Machine-learning estimates, not calculations

rutile-structured GeO2 (100) with a Sr (111) overlayer | ML-predicted r2SCAN+rVV10 (remark: this method failed a lab check: a work of adhesion's change between two substrates) | interfacial cleavage energy 2.4 J/m2
P-43n Ag3PO4(100) on Fddd Ag2SO4(011) | ML-predicted r2SCAN+rVV10 | work of separation (WoS) 0.8 J/m2
film of SrF2 (111) on MgO (100) | ML-predicted r2SCAN+rVV10 | work of separation (WoS) 0.4 J/m2
P-3m1 PtTe2(0001) on I4/mcm TiSb2(101) | ML-predicted r2SCAN+rVV10 | work of separation (WoS) 0.7 J/m2
film of Ga (001) on FeCo (110) | ML-predicted r2SCAN+rVV10 | work of separation (WoS) 3.2 J/m2
HfC (110) with an Au (001) overlayer | ML-predicted r2SCAN+rVV10 (remark: this method has passed no lab check, and failed one on pairs that react) | interfacial cleavage energy 3.1 J/m2
MoO3 (100) with a Fe (110) overlayer | ML-predicted r2SCAN+rVV10 (remark: this method failed a lab check: a work of adhesion's change between two substrates) | interfacial cleavage energy 1.7 J/m2
Pm-3m LaZn(110) on Fm-3m Ag(110) | ML-predicted r2SCAN+rVV10 | work of separation (WoS) 2.1 J/m2
film of Co2MnGa (100) on Pb2O3 (10-1) | ML-predicted r2SCAN+rVV10 (remark: this method failed a lab check: work of separation) | work of separation (WoS) 3.1 J/m2
film of PtSb (10-10) on PdGe (111) | ML-predicted r2SCAN+rVV10 | work of separation (WoS) 1.6 J/m2
film of Sr2Si (100) on AlN (10-10) | ML-predicted r2SCAN+rVV10 | work of separation (WoS) 1.5 J/m2
film of SrMoO4 (001) on BeSe (100) | ML-predicted r2SCAN+rVV10 | work of separation (WoS) 1.2 J/m2
Pm-3n Mo3Si(110) on P4/mmm MnPd(001) | ML-predicted r2SCAN+rVV10 | work of separation (WoS) 4.5 J/m2
R-3c TeO3(01-12) on Pnma ScAlO3(001) | ML-predicted r2SCAN+rVV10 | work of separation (WoS) 2.8 J/m2
Fm-3m Pd(111) on P6/mmm SrPd5(10-10) | ML-predicted r2SCAN+rVV10 | work of separation (WoS) 2.9 J/m2